Predictions of a model fitted to DFT for real and hypothetical materials (not first-principles results):

largely disordered VCo on top of a-HfO2, with 4.5 interfacial O atoms per nm² / ML-r2SCAN (remark: a learned potential made the glass; this method failed a lab check) / effective work function 4.25 eV
Mg3As2P4 (R-3m, rhombohedral) / ML-r2SCAN+rVV10 / predicted band gap 0.04 eV
Ge0.90625Sn0.09375/Si0.3125Ge0.6875 on Si(110) / ML-HSE06 + SOC (remark: this method failed a lab check) / electron barrier from the first layer into the second 0.18 eV
silver tantalate/KNb0.25Sb0.75O3 interface, coherently strained to (001)-oriented KTaO3 / an ML model of a dielectric-dependent hybrid + SOC (remark: this method failed a lab check) / electron barrier from the first layer into the second -1.15 eV
glassy aluminum silicon zirconium oxynitride (Al0.62Si0.22Zr0.16O0.676N0.676) / ML-r2SCAN+rVV10 (remark: a learned potential made the glass) / density 3.56 g/cm³
glassy silicon titanium zirconium oxynitride (Si0.65Ti0.19Zr0.16O1.172N0.552) / ML-r2SCAN (remark: a learned potential made the glass) / static dielectric constant 10.4
Ti3Cd3Co5NiPt2 (P-4m2, tetragonal), (113) face / ML-r2SCAN / work function 4.42 eV
distrontium silicide (Pnma, orthorhombic) / ML-r2SCAN (remark: without LO-TO splitting) / highest zone-center phonon frequency 228 cm-1
film of VZn3 on diamond(100) / ML-r2SCAN / interface energy 3.92 J/m²
nitrogen in nickel at 700 K / ML-r2SCAN / free energy of segregation to grain boundaries -0.83 eV
Ca4InSn2 (R-3m, rhombohedral) / ML-r2SCAN / plasma frequency 2.42 eV
glassy aluminum silicon oxynitride (Al0.51Si0.49O1.023N0.481) / ML-r2SCAN (remark: a learned potential made the glass) / formation energy -2.34 eV/atom
SrMo5Mg7 (Imm2, orthorhombic) / ML-r2SCAN / plasma frequency 2.76 eV
Li3Re3GeO14 (P21/c) / ML-r2SCAN / static dielectric constant 6.17
MgCo2GeO6 (C2/m) / ML-r2SCAN / shear modulus 80 GPa
glassy La0.55Ta0.18Ge0.17Ti0.1O1.81 / ML-r2SCAN+rVV10 (remark: a learned potential made the glass) / Young's modulus 84 GPa